Estimates, from a fitted model

For each compound: ML-estimated average volume per atom [Å³]; ML-estimated heat of formation [eV per atom]; ML-estimated Debye temperature θ_D [K]; ML-estimated thermal conductivity [W m⁻¹ K⁻¹]; ML-estimated bulk modulus [GPa]
O6SnSrYb2 is 13.19 -3.18 430 3.3 150
As2O8RbSb is 15.38 -1.63 310 3.6 35
Li0.9Mg0.1 is 21.4 -0.02 310 57 14
Y6Fe2SO10 is 14.07 -3.30 440 3.6 140
K2ZnGe4O10 is 14.60 -2.03 370 2.3 61
CdC4Br10O4 is 26.0 -0.61 130 0.9 9
AsH6NSe4 is 16.04 -0.17 190 1.2 14
CoH7C2NF2O2 is 8.71 -0.92 380 1.7 26
YbI0.3F2.7 is 14.53 -3.94 280 2.1 72
Ag4PbO4 (Cmcm) is 15.41 -0.42 170 1.1 79
FeMo (Im-3m) is 13.39 0.04 410 22 230
DyGe12Pt4 is 18.44 -0.40 210 7.5 120
LiGaMo1.6W0.4O8 (P-1) is 12.93 -2.11 370 2.2 63
CdH9C4SBr2 is 13.03 -0.19 190 1.2 11
NaNdV4O12 is 13.98 -2.64 380 2.4 72
Sb5Pb6Cl7 (Pa-3) is 28.9 -0.73 150 2.3 35
LiPt6.94Au0.06 is 14.57 -0.16 270 54 240
In2Pd5AlB2 is 14.13 -0.49 280 31 160
CdAu2Br2O2F20 is 15.06 -1.15 170 1.1 14
Cs3Fe5V6O24 is 15.55 -2.19 350 2.4 50
Rb14GaGe16 (Pmn2_1) is 35.1 -0.27 160 0.60 17
Bi3Ga5S12 is 23.4 -0.67 230 1.3 33
K2Li7ReC2Cl2O13 is 13.95 -1.92 320 1.6 30
MnBiO2Cl is 17.16 -1.59 250 1.4 63
HoAlC is 15.94 -0.56 440 25 120
K2H2C3Se2O7F6 is 13.75 -1.55 230 1.0 16
La5Si2C2 is 25.7 -0.57 250 1.6 64
CrMg3Ge6In8 is 22.4 -0.10 220 7.0 59
NaV3H2O9 is 12.15 -2.09 380 1.9 37
NaH4C2IBr2O2 is 17.62 -0.74 180 1.0 11
Tl1.73Cd0.27Mn2O7 is 11.29 -1.49 370 2.9 200
K2PrSi2 is 30.7 -0.36 240 5.3 28